A fitted model's guesses for materials that may not exist:

ML-r²SCAN run on LiO₃RbTh (Cmcm) finished: static dielectric constant = 14
ML-r2SCAN+U and HSE06 run on Mg₅O₆Te (C2/m) finished: static dielectric constant = 14
ML-r²SCAN run on Bi₃O₇Ta (C222₁) finished: static dielectric constant = 75
ML-r2SCAN+U+rVV10 and HSE06 run on MgZnH4O4 (P-3m1) finished: static dielectric constant = 6.3